# Values estimated by a neural network for known or invented materials

compound; symmetry; system; theory; remark; result
monolayer WSSe (Se side down) on Sn(100); -; -; ML-r2SCAN+rVV10; -; unrelaxed work of separation 0.39 J/m²
F-43m InP(111)A/Immm K2PtS2(011) junction; -; -; ML-r2SCAN+rVV10; this method failed a lab check; work of separation 0.58 J/m²
Li4Tm2SnSe4S3; C2; -; ML-HSE06+D3; without LO-TO splitting; highest zone-center phonon frequency 359 cm-1
amorphous P4Si84S12; -; -; ML-r2SCAN+rVV10; a learned potential made the glass; formation energy 0.05 eV/atom
amorphous Fe68Mo9P13C10 alloy; -; -; ML-DFT (r2SCAN); a learned potential made the glass; density 7.41 g/cm³
C2/m Hf2Te(100)/F-43m ScNiSb(110) interface; -; -; ML-r2SCAN+rVV10 with HSE06 band edges; this method failed a lab check; electron barrier 0.22 eV
Mg3Be4In2WN4O7; P-1; native magnesium interstitial (Mg_i); ML-hybrid DFT (HSE06); further charges may be stable; transition level above valence band (+1/0) 3.09 eV
ZnHf3O6; R-3; -; ML-DFT (r2SCAN); -; predicted band gap 0.33 eV
LaYNBr3; C2/m; C on N's site; ML-hybrid DFT (HSE06); further charges may be stable; transition level above valence band (0/-1) 1.91 eV
AcRuSn3; Cmmm; (001) surface; ML-DFT (r2SCAN); -; work function 3.44 eV
PaPdGeH2; P6_3/mmc; -; ML-DFT (r2SCAN); -; phonon-limited resistivity at 300 K 36.9 μΩ cm
Ba4Tl8Ag3Sn9; R-3m; -; ML-DFT (r2SCAN); -; predicted band gap 0.00 eV